Machine-learning estimates, not calculations

Q: What does surrogate r²SCAN+rVV10 give for Ga (010)/LaInO3 (010) (remark: this method failed a lab check: a work of adhesion's change between two substrates)?
A: The work of interfacial separation per unit area is 2.53 J/m².

Q: What does surrogate r²SCAN+rVV10 give for C2/c LuNbO4 (010) on Fd-3m Si (111)?
A: The interface separation energy is 1.17 J/m².

Q: What does surrogate r²SCAN+rVV10 give for Fm-3m InTe (100) on Pm-3m TiIr3 (100)?
A: The interface separation energy is 2.37 J/m².

Task: estimate the surrogate r²SCAN+rVV10 result for P63/mmc Zr3Al3C5(0001) on Fm-3m Tl2PtCl6(111) (remark: this method failed a lab check: work of separation).
Answer: interface separation energy 2.06 J/m²

Q: What does surrogate r²SCAN+rVV10 give for Fm-3m Pd (110) on I-43m Li3NbO4 (110) (remark: this method failed a lab check: work of separation)?
A: The interface separation energy is 0.95 J/m².

Q: What does surrogate r²SCAN+rVV10 give for Pm-3m FeNi3 (111) on F-43m BeS (110) (remark: this method failed a lab check: work of separation)?
A: The interface separation energy is 1.42 J/m².

Task: estimate the surrogate r²SCAN+rVV10 result for Cmcm VB (010) on Cmc21 Ag2GeS3 (100) (remark: this method failed a lab check: work of separation).
Answer: interface separation energy 2.56 J/m²

Q: What does surrogate r²SCAN+rVV10 give for R-3m MoB2 (01-12) on P-3m1 MgCl2 (0001) (remark: this method failed a lab check: work of separation)?
A: The interface separation energy is 0.55 J/m².

Q: What does surrogate r²SCAN+rVV10 give for Ba(110) on GeO2(101) (rutile structure) (remark: this method failed a lab check: a work of adhesion's change between two substrates)?
A: The work of interfacial separation per unit area is 2.73 J/m².

Task: estimate the surrogate r²SCAN+rVV10 result for Fm-3m Fe3Al(110) on Fd-3m MgRh2O4(110) (remark: this method failed a lab check: work of separation).
Answer: interface separation energy 3.57 J/m²

Task: estimate the surrogate r²SCAN+rVV10 result for Pbcn W2C (101) on P42/mnm TiO2 (100) (remark: this method failed a lab check: work of separation).
Answer: interface separation energy 1.97 J/m²

Q: What does surrogate r²SCAN+rVV10 give for I-42d CuInSe2 (101) on P-3m1 MgAl2C2 (0001)?
A: The interface separation energy is 0.88 J/m².

Task: estimate the surrogate r²SCAN+rVV10 result for Cmcm TiSi2(010) on P42/mnm Ti2N(111).
Answer: interface separation energy 3.91 J/m²

Q: What does surrogate r²SCAN+rVV10 give for P63/mmc Ti2AlN(10-10) on P42/mnm NiF2(110) (remark: this method failed a lab check: work of separation)?
A: The interface separation energy is 1.23 J/m².

Q: What does surrogate r²SCAN+rVV10 give for Co (0001)/W-terminated WC (0001) (remark: this method has passed no lab check, and failed one on pairs that react)?
A: The work of interfacial separation per unit area is 5.42 J/m².

Q: What does surrogate r²SCAN+rVV10 give for Pm-3m NdB6 (111) on P3121 Se (10-10) (remark: this method failed a lab check: work of separation)?
A: The interface separation energy is 0.99 J/m².

Q: What does surrogate r²SCAN+rVV10 give for Fm-3m PbTe (110) on F-43m YNiSb (100)?
A: The interface separation energy is 1.18 J/m².

Q: What does surrogate r²SCAN+rVV10 give for P63/m AcCl3 (10-10) on I4/mmm Sm2O2Te (103)?
A: The interface separation energy is 0.54 J/m².

Task: estimate the surrogate r²SCAN+rVV10 result for Fd-3m Ti2C (100) on I4/mmm NbGa3 (001).
Answer: interface separation energy 3.07 J/m²

Task: estimate the surrogate r²SCAN+rVV10 result for R-3m CuGaO2 (01-12) on I41/amd TiO2 (101).
Answer: interface separation energy 0.63 J/m²

Q: What does surrogate r²SCAN+rVV10 give for P4/nmm Ta2Se (001) on P63/mmc AuSn (10-11)?
A: The interface separation energy is 0.69 J/m².

Q: What does surrogate r²SCAN+rVV10 give for P-6m2 WN (10-10) on R-3m NaScO2 (10-11) (remark: this method failed a lab check: work of separation)?
A: The interface separation energy is 0.5 J/m².

Task: estimate the surrogate r²SCAN+rVV10 result for Pa-3 MgSe2 (100) on P63mc CdS (10-10).
Answer: interface separation energy 0.56 J/m²

Task: estimate the surrogate r²SCAN+rVV10 result for P21/c Pd7Se2 (001) on Pm-3m BaNbO3 (100).
Answer: interface separation energy 1.68 J/m²